Ca$_{2}$MgIn in #63 was studied in ML-r²SCAN, where its bulk modulus equals 32 GPa.

Within ML-r²SCAN, Lu3HfCoAg2O10 in Pnn2 is found to have a bulk modulus of 142 GPa.

La$_{3}$MnAl$_{3}$Sr$_{2}$ in #189 was studied in ML-r²SCAN, where its bulk modulus equals 37 GPa.

TlF$_{5}$ in #4 was studied in ML-r²SCAN+U+rVV10, where its bulk modulus equals 19 GPa.